# Values estimated by a neural network for possibly hypothetical materials (not calculations)

ML-r²SCAN+U run on Mg2WMoO6 (space group P21/c) (remark: without LO-TO splitting) finished: top zone-centre optical mode = 785 cm^-1
ML-r²SCAN+U run on Ni2OF3 (space group Imma) (remark: without LO-TO splitting) finished: top zone-centre optical mode = 764 cm^-1
ML-r²SCAN run on Ga2Fe5Cu2Ni4Pt8 (space group Pmm2) (remark: without LO-TO splitting) finished: top zone-centre optical mode = 275 cm^-1
ML-r²SCAN run on NiSc3S6 (space group R-3) (remark: without LO-TO splitting) finished: top zone-centre optical mode = 357 cm^-1
ML-r²SCAN run on In3PS3 (space group Cmc21) (remark: without LO-TO splitting) finished: top zone-centre optical mode = 385 cm^-1
ML-r²SCAN run on Pd2Au8In (space group C2/m) (remark: without LO-TO splitting) finished: top zone-centre optical mode = 173 cm^-1
ML-r²SCAN run on HfAg3Sn2Rh3S12 (space group I-4m2) (remark: without LO-TO splitting) finished: top zone-centre optical mode = 381 cm^-1
ML-r²SCAN+rVV10 run on Sc3V3CoBr10 (space group P-1) (remark: without LO-TO splitting) finished: top zone-centre optical mode = 306 cm^-1
ML-r²SCAN run on Ta3Mn2Nb3Bi2Se6S6 (space group P-42m) (remark: without LO-TO splitting) finished: top zone-centre optical mode = 390 cm^-1
ML-r²SCAN+U run on Li2LaScO4 (space group P2/c) (remark: without LO-TO splitting) finished: top zone-centre optical mode = 646 cm^-1
ML-r²SCAN+U run on AlGaFe2Cl12 (space group P4212) (remark: without LO-TO splitting) finished: top zone-centre optical mode = 460 cm^-1
ML-r²SCAN run on LaSc2Ga4 (space group Immm) (remark: without LO-TO splitting) finished: top zone-centre optical mode = 245 cm^-1
ML-r²SCAN run on KMo2N3 (space group Cmc21) (remark: without LO-TO splitting) finished: top zone-centre optical mode = 836 cm^-1
ML-r²SCAN+rVV10 run on K2Tl3BS5 (space group P-31m) (remark: without LO-TO splitting) finished: top zone-centre optical mode = 854 cm^-1
ML-r²SCAN+U run on Bi11Co2O20 (space group P1) (remark: without LO-TO splitting) finished: top zone-centre optical mode = 682 cm^-1
ML-r²SCAN run on KHI2 (space group I4/mcm) (remark: without LO-TO splitting) finished: top zone-centre optical mode = 799 cm^-1